Estimated by a model fitted to DFT

Task: estimate the ML-r2SCAN meta-GGA result for the Cu–vacancy pair moving on the N sublattice in rocksalt titanium mononitride (Fm-3m).
Answer: migration barrier 3.47 eV

Task: estimate the surrogate r2SCAN meta-GGA result for the Te–vacancy pair moving on the O sublattice in monoclinic hafnia (P21/c) (charge state -2).
Answer: migration barrier 3.58 eV

Task: estimate the ML-HSE06 hybrid DFT result for K_i diffusion in zincblende indium(III) phosphide (F-43m) (charge state +1).
Answer: migration barrier 1.16 eV

Q: What does ML-r2SCAN meta-GGA give for B_i diffusion in garnet Y3Al5O12 (Ia-3d) (charge state -1)?
A: The migration barrier is 1.51 eV.